Estimates, from a fitted model

# ML-estimated average volume per atom [Å^3]; ML-estimated highest Raman-active frequency [cm^-1]; ML-estimated bulk modulus [GPa]; ML-estimated Debye temperature [K]
ZrH8C3SI6 22.1, 2727, 9.6, 140
NaLi2H5C6O7 9.89, 2835, 25.4, 384
RhSe8O5 20.3, 644, 26.0, 212
TcH3C2I2O2 18.11, 3075, 11.6, 163
KLa3O6 17.12, 598, 86, 336
Cu9Se4Cl6S14 21.1, 442, 34.6, 231
V0.9Sb0.1KCO4 (C2, #5) 13.40, 1456, 50.1, 386
BaB2H8 10.97, 2363, 21.7, 297